Estimates, from a fitted model

# ML-estimated mean atomic volume [Å³]
H6BiSSe2OCl9 21
C6Ag4H6I5ReO2 20
Ba6Y2Al4O15 15.9
Zr3Nb2Ga4 18.3
MgAl2Se4 24
NaVS2O9 12.7
Ba2ZnP2 29
La4NCl3O3 (P63mc) 19.8
Cu7P6H4O24 (P-1) 10.8
K2CdC4Al4 14.8
CsFO 23
CuI6N2Na26O10 20
Mg2GeS4 20
Ho4Ti(SO)4 17.1
Nb0.96Mg0.04 (Im-3m) 18.1
Sc0.5Y0.5AgS2 21